SrYSn₄N₇ has an ML-estimated band gap of approximately 2.04 electron-volts.

Te10P6Rh (P3121) has an ML-estimated band gap of approximately 0.65 electron-volts.

Sr₅Hf₂N₆ has an ML-estimated band gap of approximately 2.13 electron-volts.

Cs₀.₉₉Rb₀.₀₁DyS₂ has an ML-estimated band gap of approximately 3.35 electron-volts.

Cs₂ZrBr₂F₄ has an ML-estimated band gap of approximately 5.11 electron-volts.

YN5Si3 has an ML-estimated band gap of approximately 4.89 electron-volts.

Na₀.₂₅Ag₀.₇₅LaO₂ has an ML-estimated band gap of approximately 3.76 electron-volts.

CaSc₂B₄O₁₀ has an ML-estimated band gap of approximately 5.28 electron-volts.

Li₀.₂₆Ag₀.₇₄GaS₂ has an ML-estimated band gap of approximately 3.67 electron-volts.

BaPt(IO3)4 has an ML-estimated band gap of approximately 2.17 electron-volts.

Sr₄RhNb₀.₉Al₀.₁O₈ (Cmmm) has an ML-estimated band gap of approximately 2.16 electron-volts.

HgIn1.8Bi0.2Te4 has an ML-estimated band gap of approximately 0.51 electron-volts.